Machine-learning estimates, not calculations

Crystal & Functional & Remark & Ideal work of separation [J/m^2] \\
\hline
P63/mmc BaNiO3(11-20) on P-31m CdAs2O6(10-10) & surrogate r²SCAN+rVV10 & - & 1.19 \\
P6/mmm YB₂(101̄1)/Fddd InOF(011) interface & surrogate r²SCAN+rVV10 & this method failed a lab check: work of separation & 2.6 \\
Pm3̄m TbHg(100)/Cmcm ZrSi₂(021) interface & surrogate r²SCAN+rVV10 & - & 2.83 \\
Fm-3m Ni(110) on I-42d CuInSe2(110) & surrogate r²SCAN+rVV10 & this method failed a lab check: work of separation & 2.25 \\
Cmce KO(111) on P212121 BaSiO3(001) & surrogate r²SCAN+rVV10 & - & 0.46 \\
Pm-3m ScAl3(110) on R-3m NaN3(11-20) & surrogate r²SCAN+rVV10 & this method failed a lab check: work of separation & 0.85 \\
Fm3̄m YH₂(111)/Pm3̄n Nb₃Te(111) interface & surrogate r²SCAN+rVV10 & - & 2.1 \\
Pm3̄m Cu₃Au(100)/Fm3̄m ZrN(100) interface & surrogate r²SCAN+rVV10 & - & 2.42 \\
R3̄m SrSn₂As₂(0001)/Pm3̄m FeNi₃(111) interface & surrogate r²SCAN+rVV10 & - & 1.75 \\
Im3̄m Mo(110)/Fd3̄m Ge(111) interface & surrogate r²SCAN+rVV10 & this method failed a lab check: work of separation & 3.12 \\
P4/mbm Hf₃Si₂(100)/P6₃/mmc Na₃Sb(101̄0) interface & surrogate r²SCAN+rVV10 & this method failed a lab check: work of separation & 1.17 \\
Immm Na₂PtO₂(011)/C2/m BaBiO₃(101̄) interface & surrogate r²SCAN+rVV10 & - & 0.91 \\
P6₃/mmc Ru(101̄0)/Pm3̄m PrHg(110) interface & surrogate r²SCAN+rVV10 & - & 3.53 \\
Fm3̄m Co(100)/Pm3̄m ZrRu(111) interface & surrogate r²SCAN+rVV10 & - & 4.06 \\
Pna2₁ ZnGeN₂(010)/C2/m As₂Te₃(001) interface & surrogate r²SCAN+rVV10 & - & 0.6 \\
P4₂/mnm RuO₂(110)/I4/m Ti₅Se₄(100) interface & surrogate r²SCAN+rVV10 & - & 2.4 \\